{"formula": "Tm2OS2", "sg": "P2_1/c", "case": "(001) surface plane", "xc": "ML-r2SCAN meta-GGA", "tensile surface stress averaged over directions [N/m]": 0.75}
{"formula": "LaGe6N9", "sg": "Cmcm", "case": "(021) surface", "xc": "ML-r2SCAN meta-GGA", "tensile surface stress averaged over directions [N/m]": -0.09}
{"formula": "Mg4CdO5", "sg": "C2/m", "case": "(201) surface", "xc": "ML-r2SCAN+U", "tensile surface stress averaged over directions [N/m]": 3.37}
{"formula": "C10H9Mo2N3O8", "sg": "P-1", "case": "(10-1) surface", "xc": "ML-r2SCAN+rVV10", "tensile surface stress averaged over directions [N/m]": 0.09}
{"formula": "MgCu4Sn-type Ni4MgY", "case": "(100) surface plane", "xc": "ML-r2SCAN meta-GGA", "tensile surface stress averaged over directions [N/m]": 1.66}
{"formula": "Mo7C2", "sg": "Cmc21", "case": "(110) surface", "xc": "ML-r2SCAN meta-GGA", "tensile surface stress averaged over directions [N/m]": 1.66}
{"formula": "PaFrTe3", "sg": "Pm-3m", "case": "(310) surface plane", "xc": "ML-r2SCAN+rVV10", "tensile surface stress averaged over directions [N/m]": 0.20}
{"formula": "URuSi2", "sg": "P21/m", "case": "(100) surface", "xc": "ML-r2SCAN meta-GGA", "tensile surface stress averaged over directions [N/m]": 1.00}
{"formula": "Rh2Te", "sg": "P-3m1", "case": "(0001) surface plane", "xc": "ML-r2SCAN+rVV10", "tensile surface stress averaged over directions [N/m]": 1.30}
{"formula": "Nb3NAs", "sg": "Cmcm", "case": "(100) surface", "xc": "ML-r2SCAN meta-GGA", "tensile surface stress averaged over directions [N/m]": 1.12}
{"formula": "Ga6Ba5", "sg": "Cmmm", "case": "(100) surface plane", "xc": "ML-r2SCAN meta-GGA", "tensile surface stress averaged over directions [N/m]": 0.36}
{"formula": "In3AgAs2Te2", "sg": "P-4m2", "case": "(001) surface plane", "xc": "ML-r2SCAN+rVV10", "tensile surface stress averaged over directions [N/m]": 0.14}
{"formula": "AlGaRa2Se5", "sg": "Cmc2_1", "case": "(100) surface plane", "xc": "ML-r2SCAN+rVV10", "tensile surface stress averaged over directions [N/m]": 0.27}
{"formula": "Hf3TeC4", "sg": "R-3m", "case": "(10-11) surface plane", "xc": "ML-r2SCAN meta-GGA", "tensile surface stress averaged over directions [N/m]": 0.72}
{"formula": "Rh5Ca2Si4", "sg": "Fmmm", "case": "(311) surface plane", "xc": "ML-r2SCAN meta-GGA", "tensile surface stress averaged over directions [N/m]": 1.38}
{"formula": "TiSrO3", "sg": "P2/c", "case": "(110) surface plane", "xc": "ML-r2SCAN meta-GGA", "tensile surface stress averaged over directions [N/m]": 0.49}
{"formula": "Zn3Mg2Sr2", "sg": "C2/m", "case": "(131) surface plane", "xc": "ML-r2SCAN meta-GGA", "tensile surface stress averaged over directions [N/m]": 0.45}
{"formula": "Zr3Te4", "sg": "C2/m", "case": "(001) surface", "xc": "ML-r2SCAN+rVV10", "tensile surface stress averaged over directions [N/m]": 0.23}
{"formula": "HgYb", "sg": "Pm-3m", "case": "(111) surface plane", "xc": "ML-r2SCAN meta-GGA", "tensile surface stress averaged over directions [N/m]": 0.59}
{"formula": "ZnGa2Se4", "sg": "I-4", "case": "(100) surface", "xc": "ML-r2SCAN meta-GGA", "tensile surface stress averaged over directions [N/m]": 0.07}
{"formula": "Ti3Sn2", "sg": "P-3m1", "case": "(0001) surface plane", "xc": "ML-r2SCAN meta-GGA", "tensile surface stress averaged over directions [N/m]": 1.79}
{"formula": "Bi2MoO6", "sg": "P-1", "case": "(100) surface plane", "xc": "ML-r2SCAN meta-GGA", "tensile surface stress averaged over directions [N/m]": 0.06}
{"formula": "Zn5Ag7Sc", "sg": "Imm2", "case": "(100) surface plane", "xc": "ML-r2SCAN meta-GGA", "tensile surface stress averaged over directions [N/m]": 1.05}
{"formula": "KCuBi", "sg": "F-43m", "case": "(110) surface", "xc": "ML-r2SCAN meta-GGA", "tensile surface stress averaged over directions [N/m]": 0.17}
{"formula": "Ba2La6WO15", "sg": "P21", "case": "(31-1) surface", "xc": "ML-r2SCAN meta-GGA", "tensile surface stress averaged over directions [N/m]": 0.52}
{"formula": "Pd3NaF9", "sg": "P2_1/m", "case": "(102) surface plane", "xc": "ML-r2SCAN meta-GGA", "tensile surface stress averaged over directions [N/m]": 0.38}
{"formula": "KDyS2", "sg": "R-3m", "case": "(10-14) surface", "xc": "ML-r2SCAN+rVV10", "tensile surface stress averaged over directions [N/m]": 0.59}
{"formula": "MnSc2O", "sg": "R-3m", "case": "(10-11) surface plane", "xc": "ML-r2SCAN meta-GGA", "tensile surface stress averaged over directions [N/m]": 0.60}
{"formula": "PtTi2", "sg": "I4/mmm", "case": "(101) surface plane", "xc": "ML-r2SCAN meta-GGA", "tensile surface stress averaged over directions [N/m]": 2.24}
{"formula": "Ga4Al3La", "sg": "P4/mmm", "case": "(100) surface plane", "xc": "ML-r2SCAN meta-GGA", "tensile surface stress averaged over directions [N/m]": 1.68}
{"formula": "Ru2Zr2C3", "sg": "C2/m", "case": "(100) surface plane", "xc": "ML-r2SCAN meta-GGA", "tensile surface stress averaged over directions [N/m]": 0.13}
{"formula": "Zr2CO", "sg": "P4/mmm", "case": "(100) surface", "xc": "ML-r2SCAN meta-GGA", "tensile surface stress averaged over directions [N/m]": 1.24}